Learned estimates of DFT results (not first-principles results).

With ML-DFT-HSE06, we obtain for BaCd3O4 (space group C2/m, #12) an estimated band gap Eg of 1.74 eV.
With ML-DFT-r2SCAN, we obtain for a dilute solid solution of nickel in Y (space group Im-3m, #229) a heat of solution with respect to the pure elemental solute of 0.30 eV.
Calculations on a (011) slab of VZn (space group Pmma, #51) with ML-DFT-r2SCAN yield a workfunction of 4.16 eV.
Calculations on TaOF (space group P1, #1) with ML-r²SCAN+U yield a heat of formation of -2.76 eV/atom.
Calculations on a (010) slab of LaSmTa2O8 (space group P21, #4) with ML-DFT-r2SCAN yield a surface energy per unit area of 1.02 J/m^2.
With ML-r²SCAN with HSE06 band edges, we obtain for a platinum-for-oxygen substitution in InGa3O6 (space group P-1, #2) (at the defect's most favorable μ limit) (remark: further charges may be stable) an E_form (EF at midgap) of 2.55 eV.
With ML-DFT-r2SCAN, we obtain for YTa6GaGe9O (space group R3m, #160) a heat of formation of -0.47 eV/atom.
With ML-RPBE, we obtain for a (001) slab of parkerite-type Rh3Bi2S2 a RPBE adsorption energy of S of 0.25 eV.
Calculations on a (111) slab of GaSbTe2 (space group Pnma, #62) with ML-r²SCAN+rVV10 yield a VBM depth below vacuum of 4.88 eV.
With ML-r²SCAN+rVV10, we obtain for P63/mmc MoTe2(0001) on I4/mmm TiH2(101) (remark: this method failed a lab check) a work of interfacial separation of 0.59 J/m^2.
With ML-DFT-r2SCAN, we obtain for AlTaO4 (space group I41md, #109) (temperature: 300) an isotropic average of the lattice thermal conductivity tensor at room temperature without isotopic disorder (phonon Boltzmann equation, r2SCAN meta-GGA) of 10.7 W m⁻¹ K⁻¹.
Calculations on CsGaSe3 (space group P21/c, #14) with ML-DFT-HSE06 yield a high-frequency dielectric constant ε∞ of 4.44.